Rough figures, taken from calculations and perturbed at random

{"formula": "wurtzite gallium(III) nitride", "case": "O-vacancy pair (O_N–V_Ga)", "xc": "approximate hybrid DFT (HSE06)", "binding energy (positive if they attract) (Fermi level at the conduction band's bottom) [eV]": 2.52}
{"formula": "monoclinic hafnium dioxide", "sg": "P2_1/c", "case": "C-Li pair (C_O–Li_i)", "xc": "approximate hybrid DFT (HSE06)", "remark": "C_O–Li_i(+5) may not be converged", "binding energy (positive if they attract) (C_O(+4) + Li_i(+1) → C_O–Li_i(+5)) [eV]": -0.61}
{"formula": "GeO2", "sg": "P3121", "case": "C migration by the vacancy mechanism, α-quartz, on O's site, paired with a vacancy of O, charge -2", "xc": "approximate DFT (r2SCAN)", "migration barrier (along [0 0 1]) [eV]": 2.92}
{"formula": "4H-carborundum", "case": "As-F pair (As_Si–F_C)", "xc": "approximate hybrid DFT (HSE06)", "transition level above valence band (+2/+1) [eV]": 2.25}
{"formula": "m-zirconium oxide", "case": "Si-O pair (Si_Zr–O_i)", "xc": "approximate hybrid DFT (HSE06)", "transition level below conduction band (0/-2) [eV]": 2.37}
{"formula": "zinc-blende GaAs", "sg": "F-43m", "case": "As on Ga's site next to Se on As's site", "xc": "approximate hybrid DFT (HSE06)", "binding energy (positive if they attract) (Fermi level at mid-gap) [eV]": 0.18}
{"formula": "cubic calcium difluoride", "case": "Y-vacancy pair (Y_Ca–V_Ca)", "xc": "approximate hybrid DFT (HSE06)", "remark": "the host may rearrange around Y_Ca–v_Ca(-3); at or just beyond a band edge in HSE06", "transition level above valence band (-1/-3) [eV]": 9.41}
{"formula": "bixbyite indium sesquioxide", "case": "Ga-F pair (Ga_In–F_i)", "xc": "approximate hybrid DFT (HSE06)", "remark": "Ga_In–F_i(+2) can rearrange into a lower defect; Ga_In–F_i can rearrange into a lower defect; F_i(+1) can rearrange into a lower defect; F_i can rearrange into a lower defect", "binding energy (positive if they attract) (Ga_In(+1) + F_i(+1) → Ga_In–F_i(+2)) [eV]": 0.28}
{"formula": "low quartz (silicon dioxide)", "case": "Hf-vacancy pair (Hf_Si–V_O)", "xc": "approximate hybrid DFT (HSE06)", "binding energy (positive if they attract) (Fermi level at the conduction band's bottom) [eV]": 1.14}
{"formula": "bixbyite yttrium(III) oxide", "case": "vacancy-mediated Cl diffusion on the O sublattice, q = +3", "xc": "approximate hybrid DFT (HSE06)", "migration barrier (in all three dimensions) [eV]": 1.9}
{"formula": "wurtzite aluminium nitride", "case": "S-Ti pair (S_N–Ti_Al)", "xc": "approximate hybrid DFT (HSE06)", "remark": "at or just beyond a band edge in HSE06", "transition level below conduction band (0/-1) [eV]": -0.09}
{"formula": "monoclinic gallia", "case": "C-Ti pair (C_O–Ti_Ga)", "xc": "approximate hybrid DFT (HSE06)", "binding energy (positive if they attract) (C_O(-1) + Ti_Ga(0) → C_O–Ti_Ga(-1)) [eV]": 0.75}